Machine-learning estimates, not calculations

[ML-r2SCAN+rVV10] orthorhombic Nb2B3 (010)/hexagonal TaB2 (10-12) junction: work of separation = 5.35 J/m²
[ML-r2SCAN+rVV10] rutile RuO2 (100)/cubic CoSi2 (110) junction: work of separation = 3.45 J/m²